Estimated by a model fitted to DFT

Calculations on a BaMg2Sb2(10-11)/Ca4Bi2O(001) junction with ML-r2SCAN+rVV10 yield an ideal work of separation (W_sep) of 0.77 J m⁻².
With ML-r2SCAN+rVV10, we obtain for a Cr3C2(001)/Hf3Ge(100) junction an ideal work of separation (W_sep) of 4.42 J m⁻².